Compound  Symmetry  System  Method  Remark  Result
rhombohedral CoFeTeO₆  #161  absolute temperature 300 K  ML-r2SCAN+U  -  isotope-pure lattice thermal conductivity (LTC) 16.2 W/(m K)
cubic Ba₅Ag₆  #215  -  ML-r²SCAN  -  plasma energy 2.34 eV
triclinic Sc₃Hf₂B₄C₃  #2  -  ML-r²SCAN  -  bulk elastic modulus 181 GPa
monoclinic Y₆RhAu₅  #12  -  ML-r²SCAN  -  ΔHf -0.91 eV per atom
Ti9IrC2  P6322  (10-10) surface  ML-r²SCAN  -  surface formation energy 2.19 J/m2
orthorhombic SrMgTeWO₈  #23  -  ML-r²SCAN  -  r2SCAN-calculated ε_inf 3.34
amorphous Ti56Se37Zr7 oxide  -  -  ML-r2SCAN+rVV10  a learned potential made the glass  density (d) 4.12 g/cm^3
Pb2HgO2F2  C2/m  at 300 K  ML-r2SCAN+rVV10  -  isotope-pure lattice thermal conductivity (LTC) 1.86 W/(m K)
triclinic KLaHf₂Te₂O₁₂  #2  -  ML-r²SCAN  -  estimated band gap 3.58 eV
trigonal Cs₃C₁₄  #164  neutral Cs vacancy (V_Cs), Cs-rich growth conditions  ML-r²SCAN  -  E_form 1.20 eV
cubic VN (100)/rhombohedral Ba₃Nb₂O₈ (011̄2)  -  -  ML-r2SCAN+rVV10 with HSE06 band edges  this method failed a lab check  n-type SBH 1.75 eV
In0.375Ga0.625P/In0.1875Al0.8125P on Zn0.6875Mg0.3125Se(001)  -  -  ML-HSE06 + SOC  this method failed a lab check  conduction band offset (In₀.₁₈₇₅Al₀.₈₁₂₅P relative to In₀.₃₇₅Ga₀.₆₂₅P) -0.25 eV
a-As₀.₅₂Te₀.₃₁S₀.₁₇  -  -  ML-r2SCAN+rVV10  a learned potential made the glass  formation energy E_f 0.07 eV per atom
Li3Ni2CoO6  C2/m  -  ML-r2SCAN+U  -  ΔHf -1.56 eV per atom
tetragonal Nb₅Si₃ (110)/monoclinic In₆S₇ (001)  -  -  ML-r2SCAN+rVV10 with HSE06 band edges  this method failed a lab check  n-type SBH 0.09 eV
tetragonal Sr₂Pd₄Ge₃Te  #139  -  ML-r²SCAN  -  plasma energy 4.43 eV